Surrogate-model predictions

HfO2 (Pca21), Fe migration by the interstitial mechanism, polar orthorhombic, charge 0; ML-estimated HSE06; migration energy: 1.58 eV